These calculated values have been blurred a little, so none is exact.

Note that the approximate HSE06 E_bind (neutral defects, isolated defects minus complex) for a Be atom occupying a Ga lattice site next to a B atom occupying a Ga lattice site in ZB gallium monoarsenide is -0.2 eV.
Property: W_sep (unrelaxed); system: crystalline Rh on amorphous Al2O3 with 4.5 O/nm² between them (remark: a learned potential made the glass); approximate r²SCAN value: 1.33 J/m².
The approximate r²SCAN prediction for the vacancy formation energy of vacancy-mediated Pt diffusion on the Ni sublattice in Ni (nickel) (No. 225, fcc) is 1.4 eV.
At the approximate r²SCAN level, the energy of segregation per defect for the hydrogen-decorated Σ11(113) boundary in rhodium (interstitial site no. 1, supercell of 2 base cells) is 0.00 eV.
For reference, the approximate HSE06 + spin-orbit coupling CBO (second layer − the first layer) for the AlxGa1−xAs (x = 0.3125)/GaAs1−xSbx (x = 0.125) heterojunction, (110) orientation, at the in-plane lattice constant of GaAs is -0.31 eV.
For a S atom occupying an O lattice site next to a S atom occupying an O lattice site in wurtzite zinc monoxide (No. 186), the E_bind (neutral defects, isolated defects minus complex) at the approximate HSE06 level of theory is -0.22 eV.
Checked the approximate r²SCAN energy difference ΔE for Ge-site substitution in the first Ge atomic layer, measured from the main interface site for Al in place of Ge at the interface of GaAs on Ge(110) (1.46×10¹⁴ per cm²) and got about -0.05 eV.
This section concerns a crystalline IrTa/a-Al2O3 gate stack, interfacial oxygen 2 nm⁻² (remark: a learned potential made the glass), whose W_sep (unrelaxed) in approximate r²SCAN is 3.36 J/m².
The approximate r²SCAN data give the lowest obtained energy ΔE_min at 4.56 Å defect spacing and charge -2, measured from the closest-pair configuration for a Mg atom occupying a Zr lattice site next to a Hf atom occupying a Zr lattice site in monoclinic zirconium(IV) oxide as about -0.1 eV.
For a Hf atom occupying an Y lattice site next to a F atom occupying an O lattice site in bixbyite yttrium sesquioxide, the approximate HSE06 E_bind (neutral defects, isolated defects minus complex) is about 0.61 eV.
For interstitial F at the Ge/Si(110) interface (impurity sheet density 1.59×10¹⁴ cm⁻²), the approximate HSE06 ΔE (interface interstitial minus main interface site) is about 0.04 eV.
